Estimates from a network trained on simulations.

Sr2CdP2 in Ibam by ML-r2SCAN + spin-orbit coupling → r2SCAN gap with the coupling 1.38 eV
Hf3V2Ga3Co9Re in P4mm by ML-DFT-r2SCAN → cohesive energy with spin-orbit coupling 5.02 eV/atom
Ba3Pd2Pt7 in R-3m by ML-DFT-r2SCAN → interband ε2 (2 eV) 24.2
Li2Al6C2O5 in R-3m by ML-r2SCAN+rVV10 → transverse sound speed 5.67 km/s
Sc5Mo5Cr2 in C2/m by ML-DFT-r2SCAN → density 6.10 g/cm³
CdIn39Bi39O in Pm by ML-DFT-r2SCAN → permittivity at 633 nm (ε1) -5.0
C8H14ZnN4O6 in P21 by ML-r2SCAN+rVV10 → bulk over shear modulus 2.38
Ba5Sr5Nb6O25 in P-3m1, cobalt at the niobium position, under the most favorable growth conditions for the defect by ML-r2SCAN with HSE06 band edges (remark: further charges may be stable) → formation energy with Fermi level at valence band top (charge +2) -0.03 eV